Read every value below as a machine-learned estimate of what the stated method would give, not as a calculation or measurement. Some random noise has been added.

This section concerns an interface between Ni3Sb and Si(111) containing one Nb atom in an interstitial position (remark: an idealized interface), whose dopant segregation energy (positive if the dopant prefers the semiconductor interior to every interface site) in ML-predicted r2SCAN is -1.5 eV.
Our ML-predicted HSE06 estimate of the pair binding energy (energy of the isolated neutral defects minus that of the neutral pair) for LaAlO3 with the V_Al defect sitting right next to one Ba atom in place of a host La atom is about -1.18 eV.
Density functional theory with ML-predicted r2SCAN+rVV10 puts the work of separation after relaxation for a film of Os(0001) on RuSi(110) (caesium chloride structure) with B at a coverage of 1/3 ML at the interface (remark: this method has passed no lab check, and failed one on pairs that react) at 4.31 J/m².
Using ML-predicted r2SCAN, we find that the energy of segregation (dopant at the optimal interface site minus dopant in the semiconductor) for a single N interstitial at the boundary between Si(001) and a film of Y2C (remark: an idealized interface) is about -3.62 eV.
For the work of separation after relaxation of V(110) deposited over 1.2e15 O atoms per square centimetre on spinel-type MgAl2O4(001) (remark: this method failed a lab check: a work of adhesion's change between two substrates), ML-predicted r2SCAN+rVV10 yields 0.63 J/m2.
The ML-predicted HSE06 number for the binding energy of the Si-on-O substitution and Nb occupying one Sn site on neighbouring sites in litharge-type SnO (remark: all defects neutral) is 0.84 eV.
Evaluating the binding energy for a single Ca atom replacing Ti as a nearest neighbour of a single Cu interstitial in TiO2 (I41/amd) (remark: all defects neutral) with ML-predicted HSE06 gives 3.2 eV.
System: a layer of Nb(110) on a substrate of Mo2C(111) (ζ-Fe2N structure) with 0.31 ML of Cl sandwiched between them (remark: not checked against measurements); functional: ML-predicted r2SCAN; relaxed work of separation (cost per unit area of detaching the film, with the impurity on the more favourable face): about 1.4 J/m2.
The ML-predicted r2SCAN+rVV10 relaxed separation work for Bi(0001) in contact with V-ended aluminium diboride-type VB2(0001) across an interface containing B at a dose of 4.1e14 cm^-2 (remark: this method has passed no lab check, and failed one on pairs that react) is 1.7 J/m2.
According to ML-predicted r2SCAN, the segregation energy (negative when the best interface site is more stable than a site inside the semiconductor) for N substituting for Ge at the interface between ScGa3 (relaxed from COD 1523115) and Ge(110) (remark: an idealized interface) equals -1.83 eV.
For an extra Cl atom between lattice sites at the interface of TiB2 on Si(111) (remark: an idealized interface), ML-predicted r2SCAN gives the minimum segregation energy (interface minus semiconductor interior, at the most favourable site) as -1.7 eV.
For a system consisting of SiGe, ordered as zinc blende (the real alloy is random) with a single H atom replacing Si sitting right next to Ru on the Ge sublattice, the ML-predicted HSE06 neutral-state binding energy is 1.6 eV.
